Rough figures, taken from calculations and perturbed at random.

As for the (H$_{\mathrm{i}}$–Mg$_{\mathrm{C}}$) defect complex in cubic diamond (C), the binding energy (positive if they attract) (Fermi level at the conduction band's bottom) with approximate hybrid DFT (HSE06) comes out at -0.28 eV.
Applied to the Sb-for-Si substitution at plane 2, site 1 (4-fold coordinated by Si) in a-Co$_{0.50}$Si$_{0.50}$-on-Si contact sample 2, approximate r²SCAN (VASP, relaxed) gives the segregation energy from the bulk as -0.77 eV.
For 1L-BiTeBr/1L-WSe$_2$ (remark: unreliable, as it has next to no gap), the approximate r²SCAN+rVV10 with HSE06 band edges electron barrier from the lower sheet into the upper is -1.69 eV.
The table lists the approximate hybrid DFT (HSE06) migration barrier (along [0 0 1]) for migration of the Li interstitial in AlN (charge state +1) as about 1.3 eV.
For β-AlGaO3/β-Al0.75Ga1.25O3 on β-Ga2O3(−201), the electron barrier from the first layer into the second at the approximate dielectric-dependent hybrid with spin–orbit coupling level of theory is -0.29 eV.
Density functional theory with approximate DFT (r2SCAN) puts the segregation energy (from the interior of GaAs) for Al- or Ga-site B at the AlAs-on-GaAs(001) interface (incorporated dose: 1.56x10^14 at/cm2) at about 0.02 eV.
Here the shift of the electron barrier for Ga for Ge in plane 4 (site 3, with 2 Ge and 2 Si as neighbours) at a contact of amorphous Ti0.50(Si,Ge)0.50 on Si0.5Ge0.5, sample 1 is given by approximate r²SCAN (VASP, relaxed) as about 0.79 eV.
Approximate r²SCAN+rVV10 | H-phase Ti$_2$AlN(10$\bar{1}$0) covered by tetragonal Ti$_2$N(110) | work of separation | about 2.80 J/m²
With the approximate DFT (r2SCAN) functional, the unrelaxed work of separation for the crystalline NbAlN$_2$/a-Al$_2$O$_3$ interface, with 4.5 interfacial O atoms per nm² (remark: a learned potential made the glass) works out to 4.39 J/m².
For the (Mg$_{\mathrm{Si}}$–Mg$_{\mathrm{Si}}$) defect complex in 4H-CSi (remark: Mg_Si–Mg_Si can rearrange into a lower defect), we find the approximate hybrid DFT (HSE06) binding energy (positive if they attract) (between neutral defects) to be about 0.03 eV.
For a Σ5(310) grain boundary in Rh with B in hole 1, the segregation energy per defect at the approximate LDA (VASP, on a learned potential's structure, mesh ang: 32) level of theory is about -1.0 eV.
The value we adopt for the approximate hybrid DFT (HSE06) segregation energy (from the interior of GaAs) of the Al$_{0.5}$Ga$_{0.5}$As/GaAs(001) heterojunction with an interfacial Se_As defect (incorporated dose: 1.56x10^14 at/cm2) is about -0.04 eV.
The energy relative to the main interface site (in place of Ge, in the interior of Si0.75Ge0.25) that approximate hybrid DFT (HSE06) assigns to the Si-on-Si$_{0.75}$Ge$_{0.25}$(001) heterojunction with S incorporated on an interfacial Ge or Si lattice site (incorporated dose: 1.66x10^14 at/cm2) (remark: the alloy is an ordered stand-in) is about -0.03 eV.
